Estimates from a network trained on simulations for known or invented materials (not calculations):

ML-r²SCAN+rVV10 with HSE06 band edges run on orthorhombic ZrGe2(010) contact on cubic ScN(100) (remark: this method failed a lab check) finished: electron Schottky barrier = -0.04 eV
ML-r²SCAN+rVV10 with HSE06 band edges run on trigonal TiTe2(0001) contact on cubic LiBr(100) (remark: this method failed a lab check) finished: electron Schottky barrier = 3.96 eV
ML-r²SCAN+rVV10 with HSE06 band edges run on antiperovskite Ti3AlN(100) contact on cubic SrSe(100) (remark: this method failed a lab check) finished: electron Schottky barrier = 0.40 eV
ML-r²SCAN+rVV10 with HSE06 band edges run on I4/m Nb5Se4(110) on P-3m1 Mg3Nb6O11(11-20) (remark: this method failed a lab check) finished: electron Schottky barrier = 0.60 eV